Values estimated by a neural network (not simulated directly).

When the Ba0.5Ca0.5Zr0.5Hf0.5O3/SrZrxHf1−xO3 (x = 0.75) heterojunction, strained to KNbO3 (001) is calculated with an ML model of a dielectric-dependent hybrid + SOC (remark: this method failed a lab check), the valence-band edge of Ba0.5Ca0.5Zr0.5Hf0.5O3 above that of SrZr0.75Hf0.25O3 is 0.0 eV.
When the β-(AlxGa1−x)2O3 (x = 0.25)/β-Sc0.25In0.5Ga1.25O3 heterojunction, strained to β-AlGaO3 (−201) is calculated with an ML model of a dielectric-dependent hybrid + SOC (remark: this method failed a lab check), the valence-band edge of β-Al0.5Ga1.5O3 above that of β-Sc0.25In0.5Ga1.25O3 is -0.5 eV.
When the SrTiO3/YInO3 heterojunction, strained to NdScO3 (001) is calculated with an ML model of a dielectric-dependent hybrid + SOC (remark: this method failed a lab check), the valence-band edge of SrTiO3 above that of YInO3 is 0.2 eV.
We ran an ML model of a dielectric-dependent hybrid + SOC on SrZr0.5Ti0.5O3/La0.5Bi0.5ScO3 on KTaO3(001) (remark: this method failed a lab check) and found that its valence-band edge of SrZr0.5Ti0.5O3 above that of La0.5Bi0.5ScO3 is -1.1 eV.
When the YScO3/KxNa1−xNbO3 (x = 0.5) heterojunction, strained to SrTiO3 (001) is calculated with an ML model of a dielectric-dependent hybrid + SOC (remark: this method failed a lab check), the valence-band edge of YScO3 above that of K0.5Na0.5NbO3 is -0.1 eV.
We ran an ML model of a dielectric-dependent hybrid + SOC on the SrxCa1−xHfO3 (x = 0.5)/PbSnO3 heterojunction, strained to SrTiO3 (001) (remark: this method failed a lab check) and found that its valence-band edge of Sr0.5Ca0.5HfO3 above that of PbSnO3 is -0.9 eV.
When the KxAg1−xTaO3 (x = 0.5)/PbTiO3 heterojunction, strained to PbHf0.75Ti0.25O3 (001) is calculated with an ML model of a dielectric-dependent hybrid + SOC (remark: this method failed a lab check), the valence-band edge of K0.5Ag0.5TaO3 above that of PbTiO3 is -0.8 eV.
We ran an ML model of a dielectric-dependent hybrid + SOC on the β-AlGaO3/β-(InxGa1−x)2O3 (x = 0.125) heterojunction, strained to β-Al0.75Ga1.25O3 (−201) (remark: this method failed a lab check) and found that its valence-band edge of β-AlGaO3 above that of β-In0.25Ga1.75O3 is -0.4 eV.
When the β-Al0.25In0.25Ga1.5O3/β-(InxGa1−x)2O3 (x = 0.25) heterojunction, strained to β-Ga2O3 (−201) is calculated with an ML model of a dielectric-dependent hybrid + SOC (remark: this method failed a lab check), the valence-band edge of β-Al0.25In0.25Ga1.5O3 above that of β-In0.5Ga1.5O3 is -0.2 eV.
When the β-Al1.25In0.5Ga0.25O3/β-AlScxGa1−xO3 (x = 0.5) heterojunction, strained to β-Al0.5Ga1.5O3 (001) is calculated with an ML model of a dielectric-dependent hybrid + SOC (remark: this method failed a lab check), the valence-band edge of β-Al1.25In0.5Ga0.25O3 above that of β-AlSc0.5Ga0.5O3 is 0.2 eV.
We ran an ML model of a dielectric-dependent hybrid + SOC on the CaxPb1−xHfO3 (x = 0.5)/SrxPb1−xHfO3 (x = 0.5) heterojunction, strained to PbSnO3 (001) (remark: this method failed a lab check) and found that its valence-band edge of Ca0.5Pb0.5HfO3 above that of Sr0.5Pb0.5HfO3 is 0.2 eV.
We ran an ML model of a dielectric-dependent hybrid + SOC on the KNbO3/BaxSr1−xTiO3 (x = 0.5) heterojunction, strained to KNb0.25Sb0.75O3 (001) (remark: this method failed a lab check) and found that its valence-band edge of KNbO3 above that of Ba0.5Sr0.5TiO3 is -0.2 eV.
We ran an ML model of a dielectric-dependent hybrid + SOC on the β-(InxGa1−x)2O3 (x = 0.125)/β-(AlxIn1−x)2O3 (x = 0.75) heterojunction, strained to β-Al1.25Ga0.75O3 (001) (remark: this method failed a lab check) and found that its valence-band edge of β-In0.25Ga1.75O3 above that of β-Al1.5In0.5O3 is 0.2 eV.
We ran an ML model of a dielectric-dependent hybrid + SOC on the β-Al0.5In0.25Ga1.25O3/β-AlGaO3 heterojunction, strained to β-AlGaO3 (−201) (remark: this method failed a lab check) and found that its valence-band edge of β-Al0.5In0.25Ga1.25O3 above that of β-AlGaO3 is 0.4 eV.
When the LaGaxSc1−xO3 (x = 0.5)/BiScO3 heterojunction, strained to LaGa0.5Sc0.5O3 (001) is calculated with an ML model of a dielectric-dependent hybrid + SOC (remark: this method failed a lab check), the valence-band edge of LaGa0.5Sc0.5O3 above that of BiScO3 is -1.0 eV.
We ran an ML model of a dielectric-dependent hybrid + SOC on the β-Al0.25In0.25Ga1.5O3/β-(AlxGa1−x)2O3 (x = 0.25) heterojunction, strained to β-Al1.5Ga0.5O3 (−201) (remark: this method failed a lab check) and found that its valence-band edge of β-Al0.25In0.25Ga1.5O3 above that of β-Al0.5Ga1.5O3 is 0.2 eV.
We ran an ML model of a dielectric-dependent hybrid + SOC on the SrSnO3/CaZrO3 heterojunction, strained to AgTaO3 (001) (remark: this method failed a lab check) and found that its valence-band edge of SrSnO3 above that of CaZrO3 is -0.4 eV.
When the LaGaxLu1−xO3 (x = 0.5)/SrTiO3 heterojunction, strained to KTaO3 (001) is calculated with an ML model of a dielectric-dependent hybrid + SOC (remark: this method failed a lab check), the valence-band edge of LaGa0.5Lu0.5O3 above that of SrTiO3 is 0.0 eV.
When NaTa0.5Nb0.5O3/BaTiO3 on SrTiO3(001) is calculated with an ML model of a dielectric-dependent hybrid + SOC (remark: this method failed a lab check), the valence-band edge of NaTa0.5Nb0.5O3 above that of BaTiO3 is -0.5 eV.
When the SrSnO3/BaxSr1−xHfO3 (x = 0.5) heterojunction, strained to Ba0.5Sr0.5Zr0.25Hf0.75O3 (001) is calculated with an ML model of a dielectric-dependent hybrid + SOC (remark: this method failed a lab check), the valence-band edge of SrSnO3 above that of Ba0.5Sr0.5HfO3 is -0.1 eV.
We ran an ML model of a dielectric-dependent hybrid + SOC on the SrxPb1−xZrO3 (x = 0.5)/SrHfxGe1−xO3 (x = 0.25) heterojunction, strained to PbTi0.5Ge0.5O3 (001) (remark: this method failed a lab check) and found that its valence-band edge of Sr0.5Pb0.5ZrO3 above that of SrHf0.25Ge0.75O3 is 1.1 eV.
When NaTaO3/CaSnO3 on La0.5Bi0.5In0.5Lu0.5O3(001) is calculated with an ML model of a dielectric-dependent hybrid + SOC (remark: this method failed a lab check), the valence-band edge of NaTaO3 above that of CaSnO3 is 0.7 eV.
When the β-(AlxGa1−x)2O3 (x = 0.375)/β-Al1.25In0.5Ga0.25O3 heterojunction, strained to β-Al0.75In0.5Ga0.75O3 (−201) is calculated with an ML model of a dielectric-dependent hybrid + SOC (remark: this method failed a lab check), the valence-band edge of β-Al0.75Ga1.25O3 above that of β-Al1.25In0.5Ga0.25O3 is -0.1 eV.
When the β-Al0.25In0.25Ga1.5O3/β-(InxGa1−x)2O3 (x = 0.125) heterojunction, strained to β-Al0.5Ga1.5O3 (−201) is calculated with an ML model of a dielectric-dependent hybrid + SOC (remark: this method failed a lab check), the valence-band edge of β-Al0.25In0.25Ga1.5O3 above that of β-In0.25Ga1.75O3 is 0.0 eV.